Estimated by a model fitted to DFT

Compound, Functional, Remark, Work of separation [J/m²]
cubic HfW2(100) deposited on C15 LuIr2(110), estimated r2SCAN+rVV10, -, 5.39
Fd-3m YRh2(100) on I4/mmm WSi2(110), estimated r2SCAN+rVV10, -, 3.75
Fm-3m Li3Sb(100) on Pnma Sr3GeO(010), estimated r2SCAN+rVV10, -, 1.3
Heusler Co2MnSn(110) deposited on β-PbF2(110), estimated r2SCAN+rVV10, this method failed a lab check: work of separation, 1.06